According to ML-DFT (r2SCAN), IrLa/amorphous Al2O3 (remark: a learned potential made the glass; this method failed a lab check) has a Φm,eff of 3.37 eV.
According to ML-DFT (r2SCAN), Mo3Nb/amorphous Al2O3, with 4.5 O/nm² at the interface (remark: a learned potential made the glass; this method failed a lab check) has a Φm,eff of 4.40 eV.
At the ML-DFT (r2SCAN) level, Mo3Nb/amorphous Al2O3 (remark: a learned potential made the glass; this method failed a lab check) shows a Φm,eff of 3.95 eV.
According to ML-DFT (r2SCAN), Ru3Co/amorphous HfO2 (remark: a learned potential made the glass; this method failed a lab check) has a Φm,eff of 4.40 eV.
At the ML-DFT (r2SCAN) level, MoTa3/amorphous HfSiO4, with 7 O/nm² at the interface (remark: a learned potential made the glass; this method failed a lab check) shows a Φm,eff of 4.46 eV.
According to ML-DFT (r2SCAN), crystalline Pd3Zr/amorphous ZrO2, with 2 O/nm² at the interface (remark: a learned potential made the glass; this method failed a lab check) has a Φm,eff of 4.08 eV.
At the ML-DFT (r2SCAN) level, crystalline Ta3NbC4/amorphous ZrO2 (remark: a learned potential made the glass; this method failed a lab check) shows a Φm,eff of 3.91 eV.
According to ML-DFT (r2SCAN), Ir3Ni/amorphous HfO2 (remark: a learned potential made the glass; this method failed a lab check) has a Φm,eff of 4.68 eV.
At the ML-DFT (r2SCAN) level, crystalline W3ScN4 on amorphous ZrO2 (remark: a learned potential made the glass; this method failed a lab check) shows a Φm,eff of 3.77 eV.
At the ML-DFT (r2SCAN) level, Ni3Pb/amorphous ZrO2 (remark: a learned potential made the glass; this method failed a lab check) shows a Φm,eff of 4.22 eV.
According to ML-DFT (r2SCAN), MoY on amorphous HfO2 with 2 O/nm² between them (remark: a learned potential made the glass; this method failed a lab check) has a Φm,eff of 3.33 eV.
According to ML-DFT (r2SCAN), largely disordered Al3Ru/amorphous Al2O3 (remark: a learned potential made the glass; this method failed a lab check) has a Φm,eff of 3.63 eV.
At the ML-DFT (r2SCAN) level, crystalline YAlN2/amorphous ZrO2, with 4.5 O/nm² at the interface (remark: a learned potential made the glass; this method failed a lab check) shows a Φm,eff of 3.82 eV.
According to ML-DFT (r2SCAN), SnY/amorphous ZrO2 (remark: a learned potential made the glass; this method failed a lab check) has a Φm,eff of 3.58 eV.
According to ML-DFT (r2SCAN), Y3Au on amorphous Al2O3 with 2 O/nm² between them (remark: a learned potential made the glass; this method failed a lab check) has a Φm,eff of 3.35 eV.
At the ML-DFT (r2SCAN) level, Co3Hf/amorphous SiO2 (remark: a learned potential made the glass; this method failed a lab check) shows a Φm,eff of 3.99 eV.
According to ML-DFT (r2SCAN), VTl/amorphous Al2O3 (remark: a learned potential made the glass; this method failed a lab check) has a Φm,eff of 3.98 eV.
At the ML-DFT (r2SCAN) level, Au3La/amorphous HfSiO4 (remark: a learned potential made the glass; this method failed a lab check) shows a Φm,eff of 3.89 eV.
At the ML-DFT (r2SCAN) level, largely disordered NiPb on amorphous HfO2 with 7 O/nm² between them (remark: a learned potential made the glass; this method failed a lab check) shows a Φm,eff of 4.93 eV.
At the ML-DFT (r2SCAN) level, crystalline Ru3Al/amorphous ZrO2, with 2 O/nm² at the interface (remark: a learned potential made the glass; this method failed a lab check) shows a Φm,eff of 4.47 eV.
At the ML-DFT (r2SCAN) level, crystalline Ru3Ti/amorphous Al2O3 (remark: a learned potential made the glass; this method failed a lab check) shows a Φm,eff of 4.49 eV.
At the ML-DFT (r2SCAN) level, YGa on amorphous HfO2 (remark: a learned potential made the glass; this method failed a lab check) shows a Φm,eff of 3.32 eV.
At the ML-DFT (r2SCAN) level, ReCa/amorphous HfO2 (remark: a learned potential made the glass; this method failed a lab check) shows a Φm,eff of 3.27 eV.
According to ML-DFT (r2SCAN), LaHf/amorphous ZrO2 (remark: a learned potential made the glass; this method failed a lab check) has a Φm,eff of 3.58 eV.
At the ML-DFT (r2SCAN) level, Sn3Mn/amorphous ZrO2 (remark: a learned potential made the glass; this method failed a lab check) shows a Φm,eff of 4.24 eV.
At the ML-DFT (r2SCAN) level, Al3Hf/amorphous Al2O3, with 4.5 O/nm² at the interface (remark: a learned potential made the glass; this method failed a lab check) shows a Φm,eff of 3.61 eV.
At the ML-DFT (r2SCAN) level, largely disordered Zr3Cu/amorphous Al2O3 (remark: a learned potential made the glass; this method failed a lab check) shows a Φm,eff of 3.66 eV.
According to ML-DFT (r2SCAN), MgTi/amorphous Al2O3 (remark: a learned potential made the glass; this method failed a lab check) has a Φm,eff of 3.43 eV.
According to ML-DFT (r2SCAN), MoW/amorphous HfO2 (remark: a learned potential made the glass; this method failed a lab check) has a Φm,eff of 3.85 eV.
According to ML-DFT (r2SCAN), crystalline W3Y/amorphous ZrO2, with 4.5 O/nm² at the interface (remark: a learned potential made the glass; this method failed a lab check) has a Φm,eff of 3.59 eV.
According to ML-DFT (r2SCAN), crystalline Nb3W/amorphous HfO2 (remark: a learned potential made the glass; this method failed a lab check) has a Φm,eff of 3.80 eV.
According to ML-DFT (r2SCAN), TlV on amorphous Al2O3 (remark: a learned potential made the glass; this method failed a lab check) has a Φm,eff of 3.96 eV.